Machine-learning estimates, not calculations

[surrogate r2SCAN+rVV10] cubic Co2FeSi(111) with an orthorhombic Ga(001) overlayer: interfacial work of separation = 3.6 J/m2
[surrogate r2SCAN+rVV10] Fd-3m TiW(111) [bcc (111)] on Cmcm ZrTe5(010): interfacial work of separation = 2.4 J/m2
[surrogate r2SCAN+rVV10] cubic AlP(110) with an orthorhombic AgCuS(010) overlayer: interfacial work of separation = 1.2 J/m2
[surrogate r2SCAN+rVV10] tetragonal AgYTe2(101) with a trigonal PdTe2(0001) overlayer (remark: this method failed a lab check: work of separation): interfacial work of separation = 0.5 J/m2
[surrogate r2SCAN+rVV10] monoclinic In2Ge2O7(110) with a cubic Ir(111) overlayer (remark: this method failed a lab check: work of separation): interfacial work of separation = 1.6 J/m2
[surrogate r2SCAN+rVV10] orthorhombic Nb3B4(001) with a cubic TbHg(100) overlayer: interfacial work of separation = 3.4 J/m2
[surrogate r2SCAN+rVV10] cubic InSb(110) with a tetragonal Sn(100) overlayer (remark: this method failed a lab check: work of separation): interfacial work of separation = 0.6 J/m2
[surrogate r2SCAN+rVV10] P63/mmc Ta4AlC3(0001) on R-3m Bi2Te3(0001) (remark: this method failed a lab check: work of separation): interfacial work of separation = 2.1 J/m2
[surrogate r2SCAN+rVV10] hexagonal LaSeF(10-12) with a trigonal PtTe2(0001) overlayer (remark: this method failed a lab check: work of separation): interfacial work of separation = 0.5 J/m2
[surrogate r2SCAN+rVV10] Pmmn CuTe(001) on R-3m SrCN2(11-20) (remark: this method failed a lab check: work of separation): interfacial work of separation = 0.3 J/m2
[surrogate r2SCAN+rVV10] P-1 Nb2Se9(001) on I41/amd ThCl4(001): interfacial work of separation = 0.2 J/m2
[surrogate r2SCAN+rVV10] orthorhombic V2C(110) with a monoclinic MoTe2(001) overlayer: interfacial work of separation = 2.1 J/m2
[surrogate r2SCAN+rVV10] CuZn(110) on HfSi(111) (FeB structure) (remark: this method has passed no lab check, and failed one on pairs that react): interfacial work of separation = 2.6 J/m2
[surrogate r2SCAN+rVV10] monoclinic Ca3WO6(10-1) with a trigonal Ge3N4(10-10) overlayer: interfacial work of separation = 2.4 J/m2
[surrogate r2SCAN+rVV10] orthorhombic ZrGe2(010) with a tetragonal MnPt(110) overlayer: interfacial work of separation = 3.8 J/m2
[surrogate r2SCAN+rVV10] cubic LaRu2(100) with a cubic Al(100) overlayer: interfacial work of separation = 3.6 J/m2